Surrogate-model predictions

Crystal; System; Functional; Remark; Result
α-quartz silica; Nb-Cu pair (Nb_{Si}–Cu_{i}); estimated HSE; shallow levels aren't counted; charge-state transition level (3+/2+) under the CBM 7 eV
silicon (Si); Co-F pair (Co_{i}–F_{i}); ML-estimated HSE; -; pair binding energy for Fermi energy at mid-gap (positive if bound) 0.48 eV